Surrogate-model predictions for possibly hypothetical materials (not first-principles results).

formula; symmetry; case; functional; result
Ti3Cu2Al4; R3; (2-1-16) surface; ML-RPBE; hydrogen adsorption energy calculated with the RPBE functional -0.72 eV
BiSbTe3 (11-20) surface; R3m, No. 160; -; ML-RPBE; sulfur adsorption energy calculated with the RPBE functional 0.27 eV
Ba-Ir-Rh compound BaIr2Rh; R3m, No. 160; (0001) slab; ML-r²SCAN; DFT-r2SCAN NH3 adsorption energy -0.71 eV
TbCoSi; Pnma; (100) surface; an ML model of the study of adsorption in HSE06+D4 (starting from r2SCAN+rVV10's structures); HSE06-D4 adsorption energy of CO -2.56 eV